Machine-learning estimates, not calculations

Pnma SrSnO3(010) on Pa-3 RuS2(100) was studied in ML-predicted r²SCAN+rVV10, where its work of separation equals 1.15 J/m². rhombohedral Sb2TeSe2(0001) deposited on rhombohedral RbYS2(0001) was studied in ML-predicted r²SCAN+rVV10, where its work of separation equals 0.26 J/m². hexagonal TiB2(10-11) deposited on fcc Rh(111) was studied in ML-predicted r²SCAN+rVV10, where its work of separation equals 4.72 J/m². Within ML-predicted r²SCAN+rVV10, rhombohedral NiS(11-20) deposited on monoclinic Ba3As14(010) (remark: this method failed a lab check: work of separation) is found to have a work of separation of 0.72 J/m². orthorhombic Zr2Se(100) deposited on η′-Cu6Sn5(001) was studied in ML-predicted r²SCAN+rVV10, where its work of separation equals 1.74 J/m². Within ML-predicted r²SCAN+rVV10, orthorhombic Ag2BaSnS4(001) deposited on cubic CdTe(110) is found to have a work of separation of 0.34 J/m². Within ML-predicted r²SCAN+rVV10, La(001) on CaSnO3(001) (orthorhombic perovskite structure) (remark: this method failed a lab check: a work of adhesion's change between two substrates) is found to have a work of separation of 3.19 J/m². Within ML-predicted r²SCAN+rVV10, fcc Rh(110) deposited on zircon-type HfSiO4(110) (remark: this method failed a lab check: work of separation) is found to have a work of separation of 1.09 J/m². monoclinic Pt6Si5(001) deposited on trigonal Ag2F(10-10) was studied in ML-predicted r²SCAN+rVV10, where its work of separation equals 1.89 J/m². Within ML-predicted r²SCAN+rVV10, Nb(110) in contact with Sr-terminated SrZrO3(101) (orthorhombic perovskite structure) (remark: this method failed a lab check: a work of adhesion's change between two substrates) is found to have a work of separation of 1.22 J/m². Within ML-predicted r²SCAN+rVV10, hexagonal TaS2(0001) deposited on NiAs-type RhTe(10-10) is found to have a work of separation of 0.39 J/m². Within ML-predicted r²SCAN+rVV10, rhombohedral AgInO2(01-12) deposited on orthorhombic BaH2(001) is found to have a work of separation of 1.21 J/m². fcc Pt(110) deposited on L12 ThRh3(110) was studied in ML-predicted r²SCAN+rVV10, where its work of separation equals 4.97 J/m². F-43m InP(111)B on P63mc PbI2(0001) [4H polytype] was studied in ML-predicted r²SCAN+rVV10, where its work of separation equals 0.16 J/m². orthorhombic Ni3B(010) deposited on cubic AuZn(100) was studied in ML-predicted r²SCAN+rVV10, where its work of separation equals 3.98 J/m². Within ML-predicted r²SCAN+rVV10, loellingite FeAs2(010) deposited on hexagonal LaSeF(10-12) is found to have a work of separation of 0.84 J/m².